Rough figures, taken from calculations and perturbed at random

When substitutional N on the O sublattice in HfZrO4 (Pc) (an ordered alloy) is calculated with approximate HSE06, the position of the +3/+2 level above the VBM is 1.89 eV. When Zr at a Hf site beside a Nb_Hf substitution in monoclinic HfO2 is calculated with approximate HSE06, the 0/-1 ionization level above the VBM is 4 eV.